Neural-network predictions

formula, symmetry, method, remark, result
a-Si0.48B0.44Ge0.08O1.78, -, ML-r2SCAN+rVV10, a learned potential made the glass, ΔE_form -2.69 eV per atom
Co8Ru8Sc10V3(103) surface, "I4/mmm, #139", ML-r2SCAN+D3, -, electron work function 3.66 eV